Formula & Functional & Interfacial energy per unit area (γ_int) [J/m2] \\
\hline
ZrPd3 on Ga2AsP(001) & ML-DFT-r2SCAN & 1.03 \\
AlGaSb2(001) contacted by LaZn4 & ML-DFT-r2SCAN & -0.05 \\
AlN(000-1) contacted by Ti3Cu4 & ML-DFT-r2SCAN & 1.82 \\
ZnTe(110) contacted by Hf3Ge2 & ML-DFT-r2SCAN & 0.89 \\
AlGaN2(000-1) contacted by ZrC & ML-DFT-r2SCAN & -0.12 \\
Ga2AsSb(001) contacted by NbN & ML-DFT-r2SCAN & 0.51 \\
c-BN(001) contacted by Ta2C & ML-DFT-r2SCAN & 3.90 \\
CdS(10-10) contacted by GdB2 & ML-DFT-r2SCAN & -0.82 \\
Ga2AsSb(110) contacted by NbNi3 & ML-DFT-r2SCAN & 0.73 \\
YPt2 on F-terminated diamond(001) & ML-DFT-r2SCAN & -2.45 \\
Si(110) contacted by ZrB12 & ML-DFT-r2SCAN & 1.23 \\
CdSe(0001) contacted by Ir & ML-DFT-r2SCAN & 1.60 \\